ML estimates for known or invented materials (not first-principles results):

crystal & space group & theory & lowest volume plasmon energy E$_{p}$ [eV] \\
\hline
O$_{2}$Mg$_{4}$InSb$_{3}$ & P$\bar{4}$m2, #115 & ML-DFT-r2SCAN & 12.6 \\